A fitted model's guesses for known or invented materials

[ML-r²SCAN] SbB3Si2 (0001) surface [P6/mmm]: work function = 4.72 eV
[ML-r²SCAN+rVV10] Bi3Ag (001) surface [Cmce]: work function = 4.16 eV